| Compound | Method | Remark | Estimated Tauc gap [eV] |
|---|---|---|---|
| amorphous Si76La24 oxynitride with 52% N | ML-r2SCAN with HSE06's shift | a learned potential made the glass; this method failed a lab check | 4.58 |